Estimates for ideal, clean interfaces

{"compound": "Rh(111) on top of N-terminated Ta2N(−12−11)", "method": "ML-r2SCAN+rVV10", "remark": "this method has passed no lab check, and failed one on pairs that react", "work of separation W_sep [J m⁻²]": 4.45}
{"compound": "Co(10-10) [P6_3/mmc] deposited on MgSe(100) [Fm-3m]", "method": "ML-r2SCAN+rVV10", "remark": "this method failed a lab check: work of separation", "work of separation W_sep [J m⁻²]": 1.54}
{"compound": "TmTl(100) [Pm-3m] deposited on GeS(100) [Pnma]", "method": "ML-r2SCAN+rVV10", "remark": "this method failed a lab check: work of separation", "work of separation W_sep [J m⁻²]": 2.35}
{"compound": "Ca(100) [Fm-3m] deposited on Cs(100) [Im-3m]", "method": "ML-r2SCAN+rVV10", "work of separation W_sep [J m⁻²]": 0.33}
{"compound": "ZrRu(110) [Pm-3m] deposited on AlGaAs2(100) [P-4m2] [zincblende (110)]", "method": "ML-r2SCAN+rVV10", "remark": "this method failed a lab check: work of separation", "work of separation W_sep [J m⁻²]": 2.73}
{"compound": "Pt2Te3(0001) [R-3m] deposited on InSe(0001) [P6_3/mmc]", "method": "ML-r2SCAN+rVV10", "remark": "this method failed a lab check: work of separation", "work of separation W_sep [J m⁻²]": 0.31}
{"compound": "Cmcm CaTi2O4(001) on P2/c Lu2WO6(001)", "method": "ML-r2SCAN+rVV10", "remark": "this method failed a lab check: work of separation", "work of separation W_sep [J m⁻²]": 2}
{"compound": "NbN(100) [Fm-3m] deposited on ZrTe(10-11) [P-6m2]", "method": "ML-r2SCAN+rVV10", "work of separation W_sep [J m⁻²]": 1.96}